Pa-3 MgSe2(100) on Cmce KO(010) by ML-r2SCAN+rVV10 (remark: this method failed a lab check) → work of separation per unit area 0.36 J m⁻²
silicon yttrium strontium oxynitride glass (Si0.64Y0.2Sr0.16O1.613N0.085) by ML-r²SCAN (remark: a learned potential made the glass) → predicted energy gap including band tails 4.13 eV
hexagonal Sc4SnGeC2 [P-6m2] by ML-r²SCAN → mean linear CTE at 300 K 9.7 10⁻⁶/K
trigonal Ti4NbC4 [P3m1], (10-11) surface plane by ML-RPBE → ΔE_H (RPBE) -0.95 eV
cubic BePo [F-43m], H_i by an ML model of the study of a defect (r2SCAN+rVV10, against HSE06's band edges) (remark: further charges may be stable) → defect formation enthalpy at mid-gap EF under the growth conditions most favourable to the defect 1.37 eV
Zr0.72Ta0.17Co0.11 glass by ML-r²SCAN (remark: a learned potential made the glass) → formation energy per atom (E_form) 0.09 eV per atom
monoclinic CsY(CO3)2 [C2/c] by ML-r²SCAN → predicted Eg 4.90 eV
Sc0.41Al0.35Si0.24Ox glass by ML-r²SCAN (remark: a learned potential made the glass) → formation energy per atom (ΔEf) -3.29 eV per atom